Estimates, from a fitted model

# ML-estimated band-gap energy [eV]; ML-estimated bulk modulus K [GPa]; ML-estimated volume per atom V₀ [Å³/atom]
TlZn2AlO4 3.4 95 13.72
SmMgAsO 2.0 85 18.79
Cs2ReI6 1.5 11.8 42.0
NaNdO2 5.1 85 15.16
Er2Tl4O9 2.3 151 14.13
CdIn4Sb4S 0.36 48.2 32.1
CsPbI2.29Br0.71 2.0 12.7 44.2
GaAg2BTe4 (I4/mcm, #140) 1.6 47.9 26.5
Ba3Ge4As6O26 4.7 66 13.71
Li3Cd3Sn2As3S16 2.4 31.2 22.9
GaSb0.9As0.1 0.65 58 27.9
Si0.85Ga0.15 0.75 88 19.85
Sm9As5O5 1.0 87 21.6
K4BiTe3 1.1 14.8 40.4
InAg1.75Sc1.15Sb4.6Se11 1.0 39.1 25.6
GaSeF 2.8 40.8 19.74
Dy0.8Lu1.2CuO4 1.6 145 12.11
BaNd2Te5O14 3.6 51 16.25
Bi2Te4As0.2Pb0.8 0.21 38.2 32.9
In0.8Ga0.2Sb 0.24 48.6 32.9
HgH4N2 3.1 24.2 10.85
CsLaSe2 3.2 33.6 35.8
NaCaB5S9 3.1 28.7 19.59
RuI2.8Br1.2 0.8 15.2 33.2